Estimated by a model fitted to DFT

When a manganese–antimony defect pair (Mnᵢ–Sb_{Si}) in Si is calculated with estimated HSE06, the E_bind (positive if bound) for (Sb_{Si}–Mnᵢ)[2+] from Sb_{Si}[+] + Mnᵢ[+] is -0.22 eV.
We ran ML-HSE06 on a fluorine–cadmium defect pair (F_{As}–Cd_{Ga}) in GaAs and found that its E_bind (positive if bound) for EF at the VBM is 1.32 eV.
When a vacancy–lanthanum defect pair (Vac_{Hf}–La_{Hf}) in polar orthorhombic HfO₂ (Pca2₁) is calculated with ML-HSE06, the E_bind (positive if bound) for (La_{Hf}–Vac_{Hf})[3−] from La_{Hf}[−] + Vac_{Hf}[2−] is 0.44 eV.
When a vacancy of N next to interstitial Fe in wurtzite AlN (P63mc) is calculated with ML-predicted HSE06, the E_bind (positive if bound) for (Vac_{N}–Feᵢ)[2+] from Vac_{N}[+] + Feᵢ[+] is 0.18 eV.
When Ta on Ga's site next to interstitial Ga in wurtzite GaN (P63mc) is calculated with ML-predicted HSE06, the E_bind (positive if bound) for (Ta_{Ga}–Gaᵢ)[5+] from Ta_{Ga}[2+] + Gaᵢ[3+] is -2.16 eV.
When a manganese–fluorine defect pair (Mnᵢ–Fᵢ) in alpha-Al₂O₃ (R3̄c) is calculated with estimated HSE06, the E_bind (positive if bound) for (Fᵢ–Mnᵢ)[2−] from Fᵢ[−] + Mnᵢ[−] is 0.11 eV.
We ran ML-estimated HSE06 on a strontium–carbon defect pair (Sr_{Si}–C_{Si}) in alpha-quartz SiO₂ (P3₂21) and found that its E_bind (positive if bound) for (C_{Si}–Sr_{Si})[2+] from C_{Si}[+] + Sr_{Si}[+] is 1.8 eV.
When a potassium–barium defect pair (Kᵢ–Ba_{Zr}) in monoclinic ZrO₂ (P2₁/c) is calculated with ML-predicted HSE06, the E_bind (positive if bound) for neutral pair from neutral constituents is 3.96 eV.
We ran ML-HSE06 on a tin–selenium defect pair (Sn_{C}–Se_{Si}) in 4H-SiC (P6₃mc) and found that its E_bind (positive if bound) for neutral pair from neutral constituents is 0.79 eV.
We ran surrogate HSE06 on a lithium–chlorine defect pair (Liᵢ–Cl_{O}) in beta-Ga₂O₃ (C2/m) and found that its E_bind (positive if bound) for (Cl_{O}–Liᵢ)[2+] from Cl_{O}[+] + Liᵢ[+] is -0.35 eV.